{"formula": "amorphous Mg0.9Ge0.1O1.1 on GaN", "xc": "ML-r2SCAN with hybrid band edges", "remark": "a learned potential made the glass; this method failed a lab check", "CBO (Mg0.9Ge0.1O1.1 relative to GaN) [eV]": 0.95}